# A fitted model's guesses for possibly hypothetical materials (not calculations)

Mg$_4$VPd$_{15}$ in P4/mmm, tetragonal / ML-r2SCAN / interband ε$_2$ at 3 eV: 12
(H$_3$O)$_4$RuIrF$_{12}$ in C2, monoclinic / ML-r²SCAN+rVV10 / E(lowest non-FM order) − E(FM): 0 meV per magnetic atom